Surrogate-model predictions

Crystal & Method & Remark & Work of separation [J/m²] \\
\hline
Ag(001)/matlockite-structured LaOBr(001) stack & estimated r2SCAN+rVV10 & this method failed a lab check: a work of adhesion's change between two substrates & 0.4 \\
Fm-3m TbAs(100) on I-4 ZnAl2Te4(100) & estimated r2SCAN+rVV10 & this method failed a lab check: work of separation & 0.3 \\
orthorhombic NiGe(101)/orthorhombic Rb2Se3(110) & estimated r2SCAN+rVV10 & this method failed a lab check: work of separation & 1 \\
Pm-3m Ti3AlC(110) on Pm-3m BaSnO3(110) & estimated r2SCAN+rVV10 & this method failed a lab check: work of separation & 3.9 \\